Rough figures, taken from calculations and perturbed at random.

The predicted metastable donor level (+/0) above E_v for an oxygen vacancy defect in monoclinic InGaZnO4 (indium gallium zinc oxide) (P2/m, ordered mixed crystal), using approximate DFT-r2SCAN, is about 1.14 eV.
Our approximate DFT-r2SCAN estimate of the binding energy of the complex for (As_N–Mg_Ga)[−] formed from As_N[0] + Mg_Ga[−] (isolated defects minus complex) for magnesium substituting for gallium complexed with arsenic substituting for nitrogen in wurtzite gallium mononitride (P63mc) (remark: As_N–Mg_Ga can rearrange into a lower defect) is -0.3 eV.
Approximate HSE06+SOC | the junction between InAlP (6.25% In) and In0.375Al0.25Ga0.375P, pseudomorphic on AlP0.875Sb0.125(001) | electron barrier from In0.0625Al0.9375P into In0.375Al0.25Ga0.375P | 0.8 eV
Approximate DFT-r2SCAN migration barrier in the (1 0 0) plane for Au migration by the interstitial mechanism in HfO2 (P21/c, monoclinic, charge -1) (remark: The r2SCAN search in 96 sites also met a path whose top is at only about 1.6 eV): about 2.36 eV.
The table lists the approximate DFT-HSE06 binding energy of the complex for neutral pair from neutral constituents (isolated defects minus complex) for a vacancy of O next to a vacancy of O in monoclinic HfO2 (P21/c) as -0.06 eV.
For a substitutional silicon dopant complexed with a substitutional carbon dopant in diamond-cubic germanium (Fd-3m), the binding energy of the complex for neutral pair from neutral constituents (isolated defects minus complex) expected from approximate DFT-HSE06 is about 0.2 eV.
Density functional theory with approximate DFT-HSE06 puts the binding energy of the complex for neutral pair from neutral constituents (isolated defects minus complex) for interstitial hydrogen complexed with calcium substituting for yttrium in cubic yttrium sesquioxide (Ia-3) at about 4.7 eV.
At the approximate DFT-r2SCAN level, the segregation energy from bulk Si for substitutional B on Ge or Si sites at the Ge/Si(001) interface (impurity sheet density 1.69×10¹⁴ cm⁻²) is about -0.28 eV.
For C2/c SrGa4O7(100) on Fdd2 PtF4(010), the work of separation per unit area at the approximate r2SCAN+rVV10 level of theory is 1.42 J m⁻².
Using approximate r2SCAN+rVV10 with HSE06 band edges, we find that the electron barrier from HfSe2 into In2Si2O7 for C2/m In2Si2O7(110) on P-3m1 HfSe2(0001) is about 2.14 eV.
The approximate DFT-HSE06 value of the binding energy of the complex for neutral pair from neutral constituents (isolated defects minus complex) for interstitial lithium complexed with titanium substituting for hafnium in monoclinic hafnium(IV) oxide (P21/c) is 2.8 eV.
With the approximate PBE0 functional, the binding energy of the complex for (N_O–F_i)[2+] formed from N_O[2+] + F_i[0] (isolated defects minus complex) for interstitial fluorine complexed with nitrogen substituting for oxygen in monoclinic hafnium(IV) oxide (P21/c) (remark: N_O–F_i(+2) can rearrange into a lower defect; the host may rearrange around N_O–F_i(+2); N_O–F_i can rearrange into a lower defect; the host may rearrange around F_i(0); F_i can rearrange into a lower defect) works out to 2.15 eV.
At the approximate DFT-r2SCAN level, the W_sep (unrelaxed) for the interface between Tl3Ba and a-Al2O3 (remark: a learned potential made the glass) is 1.77 J m⁻².
